These calculated values have been blurred a little, so none is exact

crystal & case & functional & remark & result \\
\hline
corundum (Al2O3) & vacant aluminum site & approximate HSE06 & v_Al(+2) can rearrange into a lower defect; the host may rearrange around v_Al(+2); the host may rearrange around v_Al(+1); v_Al can rearrange into a lower defect & +2/+1 level, VBM-referenced 0.05 eV \\
4H-SiC & silicon substituting for carbon next to a Ti_Si substitution & approximate HSE06 & - & transition level above valence band (0/-1) 2.88 eV \\